orthorhombic Ca2CdBiP (Cmc2_1, No. 36) by ML-r2SCAN+rVV10 -> hole mass 0.297 m_e
tetragonal ZnBeSn2N4 (I-4, No. 82) by ML-HSE06 with spin-orbit coupling where it matters, averaged at 300 K, over all directions -> mean hole mass in HSE06 0.92 mₑ